crystal; functional; remark; work of separation [J m⁻²]
TiSi2 (111) (Fddd)/rhombohedral LaOF (0001); ML-r2SCAN+rVV10; this method failed a lab check; 0.55
α-Ta (110)/HfAs (100) (Fm-3m), coincidence cell 2; ML-r2SCAN+rVV10; this method failed a lab check; 3.00
cubic ZrRh3 (100)/hexagonal Cr2AlC (10-10); ML-r2SCAN+rVV10; this method failed a lab check; 3.63
Fm-3m MgS(100) on Fm-3m Cu(100), fit 2; ML-r2SCAN+rVV10; this method failed a lab check; 1.13
Fm-3m Ir(110) on Pm-3n V3Sb(111); ML-r2SCAN+rVV10; this method failed a lab check; 6.49
tetragonal Ba2OTe (001)/hexagonal CdS (0001)A; ML-r2SCAN+rVV10; this method failed a lab check; 0.65
orthorhombic YAlO3 (001)/rhombohedral Bi (0001); ML-r2SCAN+rVV10; this method failed a lab check; 0.44
hexagonal Ti (10-10)/tetragonal AgTcO4 (001); ML-r2SCAN+rVV10; this method failed a lab check; 6.09
Pm-3m RuAl(111) on C2/c GdNbO4(010); ML-r2SCAN+rVV10; this method failed a lab check; 1.35
α-Pt2Si (101)/trigonal Se (10-10); ML-r2SCAN+rVV10; this method failed a lab check; 1.06
tetragonal BaSrTi2O6 (100) [perovskite (110)]/α-W (110); ML-r2SCAN+rVV10; this method failed a lab check; 2.28
tetragonal Mo5Si3 (110)/monoclinic Y2SiO5 (20-1); ML-r2SCAN+rVV10; this method failed a lab check; 1.47
cubic YB6 (110)/bcc V (100), coincidence cell 3; ML-r2SCAN+rVV10; this method failed a lab check; 4.76
Pm-3m MgAg(100) on Pm-3n Nb3Pt(110); ML-r2SCAN+rVV10; this method failed a lab check; 3.19
α-SrTa2O6 (100)/TiO2 (101) (P42/mnm); ML-r2SCAN+rVV10; this method failed a lab check; 1.83
cubic ZnSe (110)/WC-type MoP (10-10); ML-r2SCAN+rVV10; this method failed a lab check; 0.67